Surrogate-model predictions

With surrogate HSE06, we obtain for I(i) [-1] in SiC (space group P63mc) (4H) a migration enthalpy of 1.37 eV.
Calculations on a Ca atom occupying a Hf site beside Be replacing a Hf atom in ferroelectric orthorhombic HfO2 with surrogate HSE06 yield a charge-conserving binding energy for Be_Hf(+1) + Ca_Hf(0) → Be_Hf–Ca_Hf(+1) of 1.67 eV.